Estimates for ideal, clean interfaces

Q: What does estimated r²SCAN+rVV10 give for NbPd₃(112) on top of hexagonal Co(0001)?
A: The work of separation is 3.98 J/m².

Task: estimate the estimated r²SCAN+rVV10 result for I-4 ZnIn2Te4(100) on Cmce Ba2PdF6(100).
Answer: work of separation 0.34 J/m²

Q: What does estimated r²SCAN+rVV10 give for CuAu(101) on GaN(11−20) (wurtzite structure) (remark: this method failed its lab check)?
A: The work of separation is 1.42 J/m².

Q: What does estimated r²SCAN+rVV10 give for a Zr(0001) coating on WSi₂(110) (remark: this method has passed no lab check, and failed one on pairs that react)?
A: The work of separation is 4.17 J/m².

Task: estimate the estimated r²SCAN+rVV10 result for Tm₂O₂S(01-11) on top of BaWO₄(101).
Answer: work of separation 0.61 J/m²

Task: estimate the estimated r²SCAN+rVV10 result for Fe(110) on MoB(110) (α-MoB structure) (remark: this method has passed no lab check, and failed one on pairs that react).
Answer: work of separation 4.38 J/m²

Task: estimate the estimated r²SCAN+rVV10 result for VB₂(10-11) on top of Ti₃SiC₂(0001).
Answer: work of separation 4.72 J/m²

Task: estimate the estimated r²SCAN+rVV10 result for Fd-3m YPt2(110) on Fd-3m HfMo2(100).
Answer: work of separation 4.35 J/m²

Q: What does estimated r²SCAN+rVV10 give for TaC(100) on top of Cu₂ZnSnSe₄(100) (remark: this method failed a lab check: work of separation)?
A: The work of separation is 0.91 J/m².

Q: What does estimated r²SCAN+rVV10 give for Nb₃B₄(101) on top of Os(0001)?
A: The work of separation is 5.14 J/m².

Q: What does estimated r²SCAN+rVV10 give for CoGa(110) on top of Sn(100)?
A: The work of separation is 1.8 J/m².

Q: What does estimated r²SCAN+rVV10 give for Au(100) on top of VB₂(10-12)?
A: The work of separation is 3.38 J/m².